ML-r2SCAN gives HfTiMnIn (space group P4mm) an ω_p of 3.11 eV.